Task: estimate the ML-HSE06 result for La_Ca in orthorhombic SrCaSi [Pnma] (remark: further charges may be stable).
Answer: transition level above valence band (+1/0) 0.83 eV

Task: estimate the ML-r2SCAN+rVV10 with HSE06 band edges result for Zn_Se in monoclinic Zn4Hg3Te6PbSe2 [Cm] (remark: further charges may be stable).
Answer: transition level above valence band (+1/0) 0.50 eV

Q: What does ML-DD-RSH-CAM give for Sm_Ba in rhombohedral Ba2SrTeO6 [R-3] (remark: further charges may be stable; 4f levels left out)?
A: The transition level above valence band (+1/0) is 5.62 eV.

Task: estimate the ML-DD-RSH-CAM result for La on Ca's site in Ca3In2Si3O12 [Ia-3d] (remark: further charges may be stable).
Answer: transition level above valence band (+1/0) 6.88 eV

Task: estimate the ML-r2SCAN with HSE06 band edges result for F_Te in monoclinic LaCuTeS [P2_1/c] (remark: further charges may be stable).
Answer: transition level above valence band (+1/0) 1.03 eV

Q: What does ML-r2SCAN with HSE06 band edges give for Cl_O in orthorhombic Ag2O3 [Fdd2] (remark: further charges may be stable)?
A: The transition level above valence band (+1/0) is 1.57 eV.

Task: estimate the ML-HSE06 result for Vac_O in orthorhombic BaGd2MgO5 [Immm] (remark: further charges may be stable).
Answer: transition level above valence band (+1/0) 3.95 eV

Q: What does ML-HSE06 give for Vac_Te in triclinic Sc3In2GaTe2Se6 [P1] (remark: further charges may be stable)?
A: The transition level above valence band (+1/0) is 0.50 eV.

Task: estimate the ML-r2SCAN with HSE06 band edges result for Vac_O in monoclinic Ra2LaSbO6 [P2_1/c] (remark: further charges may be stable).
Answer: transition level above valence band (+1/0) 2.72 eV

Q: What does ML-r2SCAN with HSE06 band edges give for N_O in monoclinic C15H18O3 [C2] (remark: further charges may be stable)?
A: The transition level above valence band (+1/0) is 0.19 eV.

Q: What does ML-HSE06 give for Vac_Se in monoclinic Zn4FeSe5 [Cm] (remark: further charges may be stable)?
A: The transition level above valence band (+1/0) is 0.92 eV.

Task: estimate the ML-HSE06 result for In_Cd in tetragonal AgCuCdSiTe4 [I-4] (remark: further charges may be stable).
Answer: transition level above valence band (+1/0) 1.05 eV

Q: What does ML-r2SCAN with HSE06 band edges give for C_O in rhombohedral Sr6ScAl(BO3)6 [R-3] (remark: further charges may be stable)?
A: The transition level above valence band (+1/0) is 2.78 eV.

Q: What does ML-r2SCAN with HSE06 band edges give for N on O's site in ZnV2O6 [C2/m] (remark: further charges may be stable)?
A: The transition level above valence band (+1/0) is 1.25 eV.

Task: estimate the ML-r2SCAN with HSE06 band edges result for As_Ge in monoclinic TlAlGeS3 [P2_1/m] (remark: further charges may be stable).
Answer: transition level above valence band (+1/0) 0.57 eV

Task: estimate the ML-r2SCAN with HSE06 band edges result for Vac_Ag in monoclinic AgAuSc2O4 [Cm] (remark: further charges may be stable).
Answer: transition level above valence band (+1/0) 0.11 eV

Task: estimate the ML-HSE06 result for Zn_La in orthorhombic NaLaGa4S8 [Fddd] (remark: further charges may be stable).
Answer: transition level above valence band (+1/0) 0.59 eV

Task: estimate the ML-HSE06 result for Ti_Al in trigonal AlPO4 [P3_121] (remark: further charges may be stable).
Answer: transition level above valence band (+1/0) 4.04 eV

Q: What does ML-r2SCAN+rVV10 with HSE06 band edges give for Ca_K in orthorhombic K3NbSe4 [Pnma] (remark: further charges may be stable)?
A: The transition level above valence band (+1/0) is 2.06 eV.

Task: estimate the ML-r2SCAN+rVV10 with HSE06 band edges result for Cd vacancy in CdAs2 [I4122] (remark: further charges may be stable).
Answer: transition level above valence band (+1/0) 0.20 eV

Task: estimate the ML-DD-RSH-CAM result for a substitutional vanadium impurity at the Cd site in orthorhombic MgCd2Se2S [Cmc2_1] (remark: further charges may be stable).
Answer: transition level above valence band (+1/0) 1.89 eV

Q: What does ML-HSE06 give for As_S in orthorhombic IrS2 [Pnma] (remark: further charges may be stable)?
A: The transition level above valence band (+1/0) is 0.13 eV.

Q: What does ML-HSE06 give for Pb_Mg in triclinic MgMoO4·H2O [P-1] (remark: further charges may be stable)?
A: The transition level above valence band (+1/0) is 1.84 eV.

Task: estimate the ML-DD-RSH-CAM result for F_Se in hexagonal MoSeS [P6_3mc] (remark: further charges may be stable).
Answer: transition level above valence band (+1/0) 0.50 eV

Q: What does ML-HSE06 give for Hf_Ba in rhombohedral BaHf4(PO4)6 [R-3] (remark: further charges may be stable)?
A: The transition level above valence band (+1/0) is 4.88 eV.

Q: What does ML-HSE06 give for I_O in rhombohedral HfZr2Mo2CO10 [R-3m] (remark: further charges may be stable)?
A: The transition level above valence band (+1/0) is 2.41 eV.

Task: estimate the ML-HSE06 result for Si_Li in cubic Li3TaPd3S4 [P-43m] (remark: further charges may be stable).
Answer: transition level above valence band (+1/0) 1.42 eV

Q: What does ML-DD-RSH-CAM give for Bi_Pb in monoclinic NaPbB5O9 [P2_1/c] (remark: further charges may be stable)?
A: The transition level above valence band (+1/0) is 5.14 eV.

Task: estimate the ML-r2SCAN+rVV10 with HSE06 band edges result for Co_Mg in rhombohedral ordered Mg0.5Cd0.5Te [R3m] (remark: further charges may be stable).
Answer: transition level above valence band (+1/0) 0.01 eV

Q: What does ML-r2SCAN with HSE06 band edges give for Er on Ag's site in PbAg2GeS4 [P3121] (remark: further charges may be stable; 4f levels left out)?
A: The transition level above valence band (+1/0) is 1.67 eV.

Q: What does ML-HSE06 give for Mn on Mg's site in Na2MgH4 [I4/mmm] (remark: further charges may be stable)?
A: The transition level above valence band (+1/0) is 1.56 eV.

Task: estimate the ML-r2SCAN with HSE06 band edges result for Zr_Tm in orthorhombic TmAgSe2 [P2_12_12_1] (remark: further charges may be stable; 4f levels left out).
Answer: transition level above valence band (+1/0) 1.32 eV